Li3Sb (lithium antimonide) (space group P31c, #159), evaluated at temperature T = 300 K by ML-r2SCAN+rVV10 → isotopically pure lattice thermal conductivity 2.60 W/(m K)
MgMoO4·H2O (space group P-1, #2), oxygen-site fluorine (FO) by ML-r2SCAN with HSE06 band edges (remark: further charges may be stable) → transition level above valence band (+1/0) 4.09 eV
amorphous Y0.45Al0.36Si0.19O1.6 by ML-HSE (remark: a learned potential made the glass) → estimated gap with tail states 5.41 eV
amorphous Hf82Si10Au8 oxynitride with 50% N by ML-r²SCAN (remark: a learned potential made the glass) → static dielectric constant 23.0
ordered Sn0.125Ge0.875P2 (space group P-4m2, #115), phosphorus self-interstitial (P_{i}) by ML-DD-RSH-CAM (remark: further charges may be stable) → transition level above valence band (+1/0) 0.74 eV
trirutile cobalt antimonate, (110) surface plane by ML-r²SCAN → surface energy 1.19 J/m²
amorphous Al56Ba44 oxide by ML-r2SCAN with HSE06's shift (remark: a learned potential made the glass; this method failed a lab check) → estimated Tauc gap 5.01 eV
TlTbCl4 (space group C2/c, #15) by ML-HSE → electronic permittivity 3.33
a-Hf0.8Ti0.2O2–single-layer WS2 interface by ML-r2SCAN with hybrid band edges (remark: a learned potential made the glass; this method failed a lab check) → electron barrier 1.27 eV
Zr (zirconium) (space group P63/mmc, #194), dilute Co solute by ML-r²SCAN → heat of solution from its element 1.00 eV
Bi0.5La0.5LuO3/AgNbO3 heterojunction, (001) orientation, at the in-plane lattice constant of SrZrO3 by an ML model of a dielectric-dependent hybrid+SOC (remark: this method failed a lab check) → electron barrier from the first layer into the second -1.79 eV
Rb2Sr(MoO4)2 (space group R-3m, #166) by ML-HSE → electronic permittivity 2.85
ZnGeSiO5 (space group Pnma, #62) by ML-r2SCAN+rVV10 → estimated band gap 3.71 eV
Lu3Cu3Bi2Sb4Se10 (space group C2/m, #12), (001) surface plane by ML-r²SCAN → surface energy 0.20 J/m²
Cd2GeSiP4 (space group I-4, #82), interstitial hydrogen atom (H_{i}), at the chemical potential limit most favorable to the defect by ML-r2SCAN with HSE06 band edges (remark: further charges may be stable) → formation energy with Fermi level in mid gap 1.58 eV
Hf2ZrCoFe2Al3 (space group Amm2, #38) by ML-r²SCAN → shear modulus 61 GPa
Ta2B (001) [I4/mcm]/LiTaO3 (11-20) [R3c] junction by ML-r2SCAN+rVV10 (remark: this method failed a lab check) → work of separation 2.86 J/m²
CaSe (calcium selenide) (space group P63/mmc, #194), (20-21) surface plane by ML-r²SCAN → ionization energy 4.85 eV
InGaS3 (space group Cmc21, #36), gallium-site manganese (MnGa), at the chemical potential limit most favorable to the defect by ML-r2SCAN+rVV10 with HSE06 band edges (remark: further charges may be stable) → formation energy with Fermi level in mid gap 0.60 eV
InP (110) [F-43m]/LiTa3O8 (110) [C2/c] stack by ML-r2SCAN+rVV10 with HSE06 band edges → valence offset (film less substrate) 3.30 eV
Tb2MgSe4 (space group Fd-3m, #227) by ML-r2SCAN+rVV10 → hole mass 0.94 m_e
Mo2Te3 (space group Cmcm, #63) by ML-r2SCAN+rVV10 → shear modulus 32.3 GPa
AlTi3Zn2 (space group P63/mmc, #194) by ML-GGA-PBEsol → phonon-limited resistivity at 300 K 58 μΩ cm
Mg4CuPdAu2 (space group C2/m, #12) by ML-r²SCAN → formation energy -0.50 eV per atom
Li6MoO6 (space group R-3, #148) by ML-HSE → estimated band gap 4.06 eV
InSi2Sb (space group Pc), Si vacancy by ML-HSE (remark: further charges may be stable) → transition level above valence band (0/-1) 0.41 eV
Co3W(VO4)4 (space group Pm, #6) by ML-r2SCAN+U → shear modulus 44.0 GPa
AlInP2 (100) [P-4m2] [zincblende (110)]/SnSe2 (0001) [P-3m1] junction by ML-r2SCAN+rVV10 (remark: this method failed a lab check) → work of separation 0.34 J/m²
amorphous Ta0.8Si0.2O2.4 on InAlAs2 by ML-r2SCAN with hybrid band edges (remark: a learned potential made the glass; this method failed a lab check) → electron barrier 0.99 eV
Rb2O (110) [Fm-3m]/BN (0001) [P63/mmc] stack by ML-r2SCAN+rVV10 with HSE06 band edges → valence offset (film less substrate) 3.17 eV
Sr3P2 (strontium phosphide) (space group C2/m, #12), phosphorus-site germanium (GeP) by an ML model of the study of a defect (r2SCAN+rVV10, against HSE06's band edges) (remark: further charges may be stable) → defect's formation energy in mid-gap, under the growth that favours it 0.90 eV
Y6SbSe5 (space group C2/m, #12) by ML-r2SCAN+rVV10 → plasma frequency 4.44 eV